Surrogate-model predictions

HfZrO4 (space group Pc), Na on Zr's site next to interstitial Li, an ordered alloy
functional: estimated HSE06
remark: shallow levels aren't counted
transition level above valence band (0/-2): 1.4 eV

zinc-blende SiGe (space group F-43m), first-neighbour pair formed by Br at a site normally held by Ge and the Sn-on-Ge substitution, an ordered alloy
functional: estimated HSE06
remark: shallow levels aren't counted
E(+2/+1) − E_VBM: 0.32 eV

bixbyite In2O3, Ca occupying one In site with S substituting for O as its nearest neighbour
functional: surrogate HSE06
remark: shallow levels aren't counted
ε(+1/-1) referenced to the valence band edge: 2.1 eV

monoclinic HfO2 (space group P21/c), complex of interstitial Cu and As at a site normally held by O at nearest-neighbour separation
functional: ML-estimated HSE06
remark: shallow levels aren't counted
transition level above valence band (+6/+5): 1.41 eV

wurtzite AlN, Zr substituting for Al in the first coordination shell of I substituting for N
functional: surrogate HSE06
remark: shallow levels aren't counted
energy of the +1/0 transition above the valence band top: 4.65 eV

zinc-blende GaAs, extra, interstitial N atom beside Si substituting for As
functional: estimated HSE06
remark: shallow levels aren't counted
ε(-1/-2) − E_V: 1.22 eV

C-type Y2O3, H_i-N_i pair
functional: ML-estimated HSE06
remark: shallow levels aren't counted
E(0/-1) − E_VBM: 3.58 eV

cubic BAs (space group F-43m), substitutional In on the B sublattice paired with K substituting for B
functional: ML-HSE06
remark: shallow levels aren't counted
-1/-2 thermodynamic level (from VBM): 1.4 eV

diamond, S on C's site next to interstitial O
functional: ML-HSE06
remark: shallow levels aren't counted
+2/0 thermodynamic level (from VBM): 1.06 eV

α-BeO, B_Be substitution next to interstitial carbon
functional: surrogate HSE06
remark: shallow levels aren't counted
+5/+3 charge-state transition energy above the VBM: 1.09 eV

diamond cubic Si (space group Fd-3m), Au_Si-Cu_i complex
functional: ML-HSE06
remark: shallow levels aren't counted
transition level above valence band (+1/0): 0.31 eV

cubic AlAs, Mg in place of one Al atom next to Ni in place of one Al atom
functional: ML-HSE06
remark: shallow levels aren't counted
transition level above valence band (0/-1): 0.37 eV

zinc-blende GaP, Mg in place of one Ga atom paired with a Ni_i interstitial
functional: ML-predicted HSE06
remark: shallow levels aren't counted
transition level above valence band (+1/0): 0.46 eV

wurtzite ZnO, Cl on the O sublattice and O on the Zn sublattice on neighbouring sites
functional: ML-HSE06
remark: shallow levels aren't counted
transition level above valence band (+3/+2): 0.28 eV

bixbyite Sc2O3, Cr_i defect paired with the O vacancy at nearest-neighbour distance
functional: estimated HSE06
remark: shallow levels aren't counted
E(+1/0) − E_VBM: 4.32 eV

2H-MoS2 (space group P63/mmc), nearest-neighbor pair of a V_Mo vacancy and Mg on the Mo site
functional: ML-HSE06
remark: shallow levels aren't counted
ε(-2/-3) referenced to the valence band edge: 1.23 eV

4H-carborundum, vanadium atom occupying a Si lattice site adjacent to a Sn atom occupying a C lattice site
functional: ML-HSE06 hybrid DFT
remark: shallow levels aren't counted
trap level Et − Ev (+/0): 1.43 eV

rhombohedral lanthanum aluminate (space group R$\bar{3}$c, no. 167), defect pair of an interstitial vanadium atom and a substitutional C impurity at the La site
functional: estimated HSE06 hybrid DFT
remark: shallow levels aren't counted
(+2/+3) level relative to the valence band maximum: 2.56 eV

α-Al2O3 (space group R-3c), N_i interstitial beside Zr replacing an Al atom
functional: ML-estimated HSE06
remark: shallow levels aren't counted
ε(+1/0) − E_V: 2.7 eV

ZrSiO4 (space group I41/amd), interstitial Cu paired with a Cu atom at an interstitial site
functional: ML-HSE06
remark: shallow levels aren't counted
ε(+3/+2) above the valence band maximum: 1.85 eV

InGaZnO4 (space group P2/m), nearest-neighbour configuration of As on the O sublattice and Ga on the Zn sublattice, an ordered alloy
functional: ML-HSE06
remark: shallow levels aren't counted
+4/+2 charge-state transition energy above the VBM: 0.71 eV

β-Si3N4, one Sc atom in place of a host Si atom in the first coordination shell of interstitial Fe
functional: estimated HSE06
remark: shallow levels aren't counted
ε(+1/0) above the valence band maximum: 1.37 eV

tetragonal SrTiO3, N_O substitution paired with Sn on the Ti site
functional: surrogate HSE06
remark: shallow levels aren't counted
position of the +4/+2 level above the VBM: 1.44 eV

monoclinic ZrO2, N replacing an O atom next to substitutional P on the O sublattice
functional: ML-estimated HSE06
remark: shallow levels aren't counted
thermodynamic +6/+4 level above the valence band: 1.6 eV

wurtzite GaN, Ni interstitial next to Sc substituting for Ga
functional: ML-predicted HSE06
remark: shallow levels aren't counted
location of ε(+1/0) above the valence band edge: 1.86 eV

rutile TiO2 (space group P42/mnm), As on the O sublattice and a single F atom replacing O on neighbouring sites
functional: estimated HSE06
remark: shallow levels aren't counted
0/-1 thermodynamic level (from VBM): 3.19 eV

fluorite CaF2, Cl occupying one F site and the Cl-on-F substitution on neighbouring sites
functional: ML-HSE06
remark: shallow levels aren't counted
+3/+2 thermodynamic level (from VBM): 0.63 eV

quartz-type GeO2, nearest-neighbour configuration of the Ti_Ge substitutional defect and substitutional Lu on the Ge site
functional: estimated HSE06
remark: shallow levels aren't counted
+1/0 charge-state transition energy above the VBM: 1.16 eV

MgO (space group Fm-3m), Cl on O's site next to Nb on Mg's site
functional: ML-predicted HSE06
remark: shallow levels aren't counted
transition level above valence band (+3/+2): 3.11 eV

2H-tungsten diselenide, vanadium interstitial complexed with phosphorus replacing selenium
functional: surrogate hybrid DFT (HSE06)
remark: shallow levels aren't counted
(+/0) charge transition level above the VBM: 1.23 eV

hafnon (HfSiO4), Si on Hf's site next to interstitial Fe
functional: ML-HSE06
remark: shallow levels aren't counted
ε(-2/-4) − E_V: 7.06 eV

β-Ga2O3, Mo_Ga-Sb_Ga complex
functional: ML-estimated HSE06
remark: shallow levels aren't counted
thermodynamic charge transition level (+5/+4) from the valence band: 0.7 eV